Estimates, from a fitted model

# ML-estimated total thermal conductivity [W/(m K)]; ML-estimated formation enthalpy [eV/atom]
CdSi₂PN₅, 10, -0.85
LiBrO2, 2.1, -0.84
Ba₂LaBiS₅, 0.63, -1.84
AuSe3O9F3, 1.7, -0.82
NdGaC₂O₇, 2.2, -2.31
ScRhSb, 9, -1.03
ordered Cd₀.₅Zn₀.₅P, 2.1, -0.24
Mn₂Hg₆O₇, 1.8, -0.93
Al2HgI8, 0.46, -0.68
CeB₁.₉₄Os₂C₀.₀₆, 9, -0.48
Fe₂WTe, 5.9, 0.00
Cd₀.₉₇₁₆Co₀.₀₂₈₄Te, 3.2, -0.48
In₁₁AgSe₁₇, 1.3, -0.59
KSrF₃, 3.2, -3.69
LaMn₄VGe₂O₁₂, 2.3, -2.37
F₀.₀₃H₁.₉₇S (space group #57), 3.3, -0.21